Estimated by a model fitted to DFT

Calculations on a lithium substitutional on hafnium adjacent to the vanadium interstitial in ferroelectric orthorhombic hafnium(IV) oxide with ML-HSE06 yield a binding energy (positive if they attract) (Fermi level at the conduction band's bottom) of -0.73 eV.